tetragonal Sc<sub>6</sub>As<sub>2</sub>PWS<sub>8</sub> in P4/mmm by ML-r2SCAN+rVV10 → longitudinal sound velocity v<sub>L</sub> 6.18 km/s
hexagonal NiCa<sub>6</sub>Sb<sub>2</sub> in P-62m by ML-r2SCAN+rVV10 → longitudinal sound velocity v<sub>L</sub> 4.48 km/s
tetragonal CuNiScP<sub>2</sub> in I-4m2 by ML-DFT (r2SCAN) → longitudinal sound velocity v<sub>L</sub> 6.38 km/s
orthorhombic Hf<sub>4</sub>Pt<sub>4</sub>Ca<sub>3</sub> in Immm by ML-DFT (r2SCAN) → longitudinal sound velocity v<sub>L</sub> 3.67 km/s
tetragonal Ga<sub>2</sub>V<sub>6</sub>C in I4/mmm by ML-DFT (r2SCAN) → longitudinal sound velocity v<sub>L</sub> 6.58 km/s
monoclinic PdGa<sub>3</sub>La in P2<sub>1</sub>/m by ML-DFT (r2SCAN) → longitudinal sound velocity v<sub>L</sub> 4.21 km/s
tetragonal RuNi<sub>9</sub>Ge<sub>2</sub> in P4/mmm by ML-DFT (r2SCAN) → longitudinal sound velocity v<sub>L</sub> 5.95 km/s
triclinic Ge<sub>2</sub>PuF<sub>8</sub> in P-1 by ML-r2SCAN+U+rVV10 → longitudinal sound velocity v<sub>L</sub> 2.72 km/s
monoclinic ordered ZnSiSb<sub>0.5</sub>P<sub>1.5</sub> in C2 by ML-DFT (r2SCAN) → longitudinal sound velocity v<sub>L</sub> 6.13 km/s
orthorhombic PtW<sub>2</sub>Ti in Ama2 by ML-DFT (r2SCAN) → longitudinal sound velocity v<sub>L</sub> 5.18 km/s
Fe6CN3 in P1 by ML-DFT (r2SCAN) → longitudinal sound velocity v<sub>L</sub> 6.17 km/s
cubic CdCe in Pm-3m by ML-DFT (r2SCAN) → longitudinal sound velocity v<sub>L</sub> 3.17 km/s
YSmO3 in P63/mmc by ML-DFT (r2SCAN) → longitudinal sound velocity v<sub>L</sub> 6.13 km/s
tetragonal Ir<sub>2</sub>YB<sub>2</sub>C in I4/mmm by ML-DFT (r2SCAN) → longitudinal sound velocity v<sub>L</sub> 5.51 km/s
triclinic C<sub>18</sub>H<sub>20</sub>MnN<sub>4</sub>O<sub>6</sub>S<sub>2</sub> in P-1 by ML-r2SCAN+rVV10 → longitudinal sound velocity v<sub>L</sub> 4.18 km/s
La6Nb2SnGe in Amm2 by ML-DFT (r2SCAN) → longitudinal sound velocity v<sub>L</sub> 3.44 km/s